Estimates, from a fitted model

For each compound: ML-estimated melting point [kelvin]; ML-estimated heat conductivity [W/(m K)]; ML-estimated polycrystalline bulk modulus [gigapascals]; ML-estimated coefficient of thermal expansion [10⁻⁶/K]
Gd0.05Lu0.95NbO4: 2048 2.91 181 8.1
K2WBr6: 806 0.80 14.3 32.3
potassium calcium trifluoride (KCaF3): 1409 4.44 50 21.5
CoTeCl6: 508 0.84 13.0 28.0
Lu2Co5Rh: 1584 16.2 144 11.3
Pr0.99Nd0.01AlH6 (R-3m, #166): 1047 3.94 60 12.4
Be2P3F19: 321 2.04 11.8 29.8
RhCu: 1501 59 191 11.5
Eu2AsI (R-3m, #166): 1573 1.62 31.0 20.3
In3Ga5O12 (Ia-3d): 1991 9.2 189 7.1
Cr2Ga2Cu3Se4: 1144 1.75 62 12.3
plumbic bromide (PbBr4) (P2_1/c, #14): 395 0.50 11.5 32.7
RhO1.4775S0.4925: 1481 11.5 186 7.4
Bi2Al3Se2 (C2/m): 1057 3.07 39.2 10.2
Mg0.97Ga0.03O: 2818 27.6 163 11.6
potassium hexachloroplumbate(IV) (K2PbCl6) (Fm-3m, #225): 684 0.80 13.3 37.9
Pb0.4Cd0.6F2: 1102 1.35 76 20.7
CuIn2Se3Cl: 1041 1.24 32.4 12.2
CsNa2PrSb2: 1162 0.81 23.8 23.8
MnAu3: 1341 46.4 135 16.5
ZnAg2GeH2S5: 880 0.56 35.4 11.4
TmP3: 1502 3.90 81 9.8
Cs2Re3Se4Br3: 906 0.69 14.3 30.0
H10P18Se2: 490 2.82 12.4 22.3
Pb8Mo3: 946 5.9 59 16.5
ZrAu: 1896 36.9 141 9.6
Re7C3: 2733 25.9 398 6.0
RbNi: 673 12.7 13.4 34.4
HfCo3: 1681 31.1 179 10.9
TmNb: 1813 22.6 85 9.3
NdS3: 1392 2.35 56 13.4
YSr2F7: 1454 2.35 78 18.0